# Estimates from a network trained on simulations for possibly hypothetical materials (not calculations)

ML-r2SCAN meta-GGA run on interface between Cr₃Rh and ZrO₂, interfacial oxygen 7 nm⁻² (remark: a learned potential made the glass; this method failed a lab check) finished: effective work function = 4.7 eV
ML-r2SCAN meta-GGA run on interface between crystalline HfWN₂ and HfO₂ (remark: a learned potential made the glass; this method failed a lab check) finished: effective work function = 4.4 eV
ML-r2SCAN meta-GGA run on interface between Pt₃V and Al₂O₃ (remark: a learned potential made the glass; this method failed a lab check) finished: effective work function = 5.0 eV
ML-r2SCAN meta-GGA run on interface between crystalline Ag₃WC₄ and HfO₂, interfacial oxygen 7 nm⁻² (remark: a learned potential made the glass; this method failed a lab check) finished: effective work function = 4.8 eV
ML-r2SCAN meta-GGA run on interface between BaSb and ZrO₂, interfacial oxygen 4.5 nm⁻² (remark: a learned potential made the glass; this method failed a lab check) finished: effective work function = 4.0 eV
ML-r2SCAN meta-GGA run on interface between crystalline Nb₃MoC₄ and Al₂O₃, interfacial oxygen 4.5 nm⁻² (remark: a learned potential made the glass; this method failed a lab check) finished: effective work function = 4.3 eV
ML-r2SCAN meta-GGA run on interface between Ni₃Au and HfSiO₄ (remark: a learned potential made the glass; this method failed a lab check) finished: effective work function = 4.7 eV
ML-r2SCAN meta-GGA run on interface between Hf₃In and SiO₂ (remark: a learned potential made the glass; this method failed a lab check) finished: effective work function = 3.9 eV
ML-r2SCAN meta-GGA run on interface between crystalline TiW and ZrO₂ (remark: a learned potential made the glass; this method failed a lab check) finished: effective work function = 3.7 eV
ML-r2SCAN meta-GGA run on crystalline WC on amorphous SiO2 (remark: a learned potential made the glass; this method failed a lab check) finished: effective work function = 4.2 eV
ML-r2SCAN meta-GGA run on BaW on amorphous ZrO2 (remark: a learned potential made the glass; this method failed a lab check) finished: effective work function = 3.5 eV
ML-r2SCAN meta-GGA run on interface between TiZr and HfO₂, interfacial oxygen 7 nm⁻² (remark: a learned potential made the glass; this method failed a lab check) finished: effective work function = 3.6 eV